These calculated values have been blurred a little, so none is exact

| crystal | symmetry | case | functional | result |
|---|---|---|---|---|
| HfO2 | Pca21 | Si on Hf's site next to a vacancy of O | approximate HSE | transition level above valence band (-2/-3) 4.95 eV |
| Si (silicon) | - | complex formed by nitrogen at an interstitial site and a substitutional sulfur impurity | approximate HSE | transition level above valence band (+1/0) 0.63 eV |
| 4H-silicon carbide | - | complex formed by a magnesium-for-silicon substitution and a gallium-for-silicon substitution | approximate HSE | transition level above valence band (-1/-2) 1.13 eV |
| α-aluminum oxide | R-3c | complex formed by a zirconium-for-aluminum substitution and a calcium-for-aluminum substitution | approximate HSE | transition level above valence band (+1/0) 0.56 eV |